Predictions of a model fitted to DFT for known or invented materials (not simulated directly)

Calculations on amorphous ZrO2 with a crystalline TiZrC2 overlayer with ML-r2SCAN (remark: a learned potential made the glass) yield an unrelaxed work of separation of 1.96 J/m2.
Calculations on AlTl on amorphous HfSiO4 with ML-r2SCAN (remark: a learned potential made the glass) yield an unrelaxed work of separation of 0.53 J/m2.
With ML-r2SCAN, we obtain for amorphous Al2O3 with a crystalline V3Sn overlayer (remark: a learned potential made the glass) an unrelaxed work of separation of 1.94 J/m2.
With ML-r2SCAN, we obtain for amorphous HfO2 with a crystalline Mo3AlC4 overlayer (remark: a learned potential made the glass) an unrelaxed work of separation of 1.96 J/m2.
With ML-r2SCAN, we obtain for largely disordered Sr3Al on amorphous Al2O3 with 4.5 O/nm² between them (remark: a learned potential made the glass) an unrelaxed work of separation of 2.60 J/m2.
Calculations on amorphous ZrO2 with a V3W overlayer, interfacial oxygen 2 nm⁻² with ML-r2SCAN (remark: a learned potential made the glass) yield an unrelaxed work of separation of 3.80 J/m2.
With ML-r2SCAN, we obtain for amorphous Al2O3 with a Mo3In overlayer (remark: a learned potential made the glass) an unrelaxed work of separation of 0.80 J/m2.
Calculations on amorphous Al2O3 with a NbY overlayer with ML-r2SCAN (remark: a learned potential made the glass) yield an unrelaxed work of separation of 3.54 J/m2.
With ML-r2SCAN, we obtain for amorphous Al2O3 with a largely disordered AuLu overlayer (remark: a learned potential made the glass) an unrelaxed work of separation of 3.62 J/m2.
With ML-r2SCAN, we obtain for amorphous Al2O3 with a crystalline Ti3Ta overlayer (remark: a learned potential made the glass) an unrelaxed work of separation of 4.22 J/m2.
With ML-r2SCAN, we obtain for amorphous Al2O3 with a crystalline Ru3Nb overlayer, interfacial oxygen 7 nm⁻² (remark: a learned potential made the glass) an unrelaxed work of separation of 2.04 J/m2.
With ML-r2SCAN, we obtain for largely disordered Lu3Nb on amorphous ZrO2 with 2 O/nm² between them (remark: a learned potential made the glass) an unrelaxed work of separation of 5.17 J/m2.
Calculations on amorphous ZrO2 with a crystalline ZnRe overlayer, interfacial oxygen 7 nm⁻² with ML-r2SCAN (remark: a learned potential made the glass) yield an unrelaxed work of separation of 2.56 J/m2.
With ML-r2SCAN, we obtain for amorphous Al2O3 with an Ir3Lu overlayer (remark: a learned potential made the glass) an unrelaxed work of separation of 2.50 J/m2.
Calculations on amorphous HfO2 with a CaZn overlayer with ML-r2SCAN (remark: a learned potential made the glass) yield an unrelaxed work of separation of 2.63 J/m2.
Calculations on amorphous ZrO2 with a Ni3Ir overlayer, interfacial oxygen 4.5 nm⁻² with ML-r2SCAN (remark: a learned potential made the glass) yield an unrelaxed work of separation of 2.57 J/m2.
Calculations on amorphous ZrO2 with a largely disordered CrPt overlayer, interfacial oxygen 7 nm⁻² with ML-r2SCAN (remark: a learned potential made the glass) yield an unrelaxed work of separation of 2.84 J/m2.
Calculations on amorphous SiO2 with a Ni3La overlayer with ML-r2SCAN (remark: a learned potential made the glass) yield an unrelaxed work of separation of 1.56 J/m2.
With ML-r2SCAN, we obtain for amorphous ZrO2 with a La3W overlayer (remark: a learned potential made the glass) an unrelaxed work of separation of 3.56 J/m2.
Calculations on LuMo on amorphous SiO2 with ML-r2SCAN (remark: a learned potential made the glass) yield an unrelaxed work of separation of 2.70 J/m2.
Calculations on crystalline TaAg on amorphous HfO2 with ML-r2SCAN (remark: a learned potential made the glass) yield an unrelaxed work of separation of 2.22 J/m2.
Calculations on amorphous ZrO2 with an AgAu overlayer with ML-r2SCAN (remark: a learned potential made the glass) yield an unrelaxed work of separation of 0.57 J/m2.
Calculations on amorphous ZrO2 with a crystalline W3Ru overlayer with ML-r2SCAN (remark: a learned potential made the glass) yield an unrelaxed work of separation of 3.07 J/m2.
With ML-r2SCAN, we obtain for amorphous Al2O3 with a largely disordered TaZn overlayer, interfacial oxygen 4.5 nm⁻² (remark: a learned potential made the glass) an unrelaxed work of separation of 2.61 J/m2.